- ZrGa2/Cd2SeTe(001): ML-r²SCAN specific interface energy γi 0.39 J/m²